Crystal & Functional & Remark & Electron barrier from the first layer into the second [eV] \\
\hline
InAs/In$_{0.125}$Al$_{0.0625}$Ga$_{0.8125}$As, pseudomorphic on GaSb(001) & ML-HSE06 + SOC & this method failed a lab check & 0.19 \\
AlAs0.625Sb0.375/Zn0.375Cd0.25Mg0.375Se on CdS0.125Se0.875(001) & ML-HSE06 + SOC & this method failed a lab check & -0.37 \\
Hg$_{0.0625}$Cd$_{0.9375}$S$_{0.3125}$Se$_{0.5}$Te$_{0.1875}$/In$_{0.6875}$Ga$_{0.3125}$As$_{0.625}$Sb$_{0.375}$, pseudomorphic on GaSb(001) & ML-HSE06 + SOC & this method failed a lab check & -0.11 \\
InAlP (In fraction 0.6875)/Al$_{0.75}$Ga$_{0.25}$As$_{0.1875}$Sb$_{0.8125}$, pseudomorphic on In$_{0.5625}$Ga$_{0.4375}$P(110) & ML-HSE06 + SOC & this method failed a lab check & -0.26 \\
CdSTe (Te fraction 0.25)/In$_{0.1875}$Al$_{0.8125}$As$_{0.4375}$Sb$_{0.5625}$, pseudomorphic on InP(001) & ML-HSE06 + SOC & this method failed a lab check & 1.01 \\
In0.1875Ga0.8125As0.3125P0.6875/In0.0625Ga0.9375As on In0.25Al0.75As(001) & ML-HSE06 + SOC & this method failed a lab check & -0.29 \\
GaAsSb (Sb fraction 0.9375)/Al$_{0.125}$Ga$_{0.875}$As$_{0.125}$Sb$_{0.875}$, pseudomorphic on InP(001) & ML-HSE06 + SOC & this method failed a lab check & 0.02 \\
Al$_{0.125}$Ga$_{0.875}$As$_{0.4375}$Sb$_{0.5625}$/In$_{0.375}$Al$_{0.625}$As$_{0.4375}$Sb$_{0.5625}$, pseudomorphic on In$_{0.25}$Al$_{0.75}$Sb(001) & ML-HSE06 + SOC & this method failed a lab check & 0.52 \\